Properties predicted by machine learning for real and hypothetical materials (not simulated directly).

Calculations on AlGeSbO₆ (P4₂nm) with ML-DFT (r2SCAN) yield an electron density-of-states effective mass of 0.3 m0.
Calculations on Cu₂ScOsO₄ (P3̄m1) with ML-r²SCAN+U yield a c-axis hole effective mass of 8 m0.